Surrogate-model predictions

Formula & Method & Remark & Work of separation (WoS) [J/m²] \\
\hline
rhombohedral MoS$_2$ (0001) on Ba$_2$OTe (001) & ML-r2SCAN+rVV10 & - & 0.36 \\
AlAs (111)A on NaTmS$_2$ (0001) & ML-r2SCAN+rVV10 & - & 0.78 \\
ZrC (100) on BaSnO$_3$ (100) & ML-r2SCAN+rVV10 & this method failed a lab check: work of separation & 1.57 \\
Ni$_3$Sn$_4$ (001) on LaSF (101) & ML-r2SCAN+rVV10 & this method failed a lab check: work of separation & 0.87 \\
hexagonal CdSe (11$\bar{2}$0) on LiI (111) & ML-r2SCAN+rVV10 & - & 0.3 \\
Pd$_3$Sn (111) on YPt$_3$ (100) & ML-r2SCAN+rVV10 & - & 3.28 \\
TaN (11$\bar{2}$0) (P$\bar{6}$m2) on PtIn$_2$ (110) & ML-r2SCAN+rVV10 & - & 2.36 \\
CoGe (110) on Ti (10$\bar{1}$0) & ML-r2SCAN+rVV10 & - & 4.7 \\
CuAu (110) on TiO$_2$ (110) (P4$_2$/mnm) & ML-r2SCAN+rVV10 & this method failed a lab check: work of separation & 0.88 \\
Sc$_5$Si$_3$ (0001) on Rb$_2$O (111) & ML-r2SCAN+rVV10 & this method failed a lab check: work of separation & 1.77 \\
cubic GeTe (111) on ZrS$_2$ (0001) & ML-r2SCAN+rVV10 & - & 0.31 \\
Ag (111) on TbZn (110) & ML-r2SCAN+rVV10 & - & 2.16 \\
SrNb$_2$O$_6$ (010) on CuGaS$_2$ (110) & ML-r2SCAN+rVV10 & - & 0.54 \\
Tl (0001) on CsS (010) & ML-r2SCAN+rVV10 & this method failed a lab check: work of separation & 0.36 \\
Ti$_4$O$_5$ (100) on Zr$_3$AlN (001) & ML-r2SCAN+rVV10 & - & 2.4 \\
Ti$_5$Al$_2$C$_3$ (0001) on Ta$_5$N$_6$ (0001) & ML-r2SCAN+rVV10 & - & 2.66 \\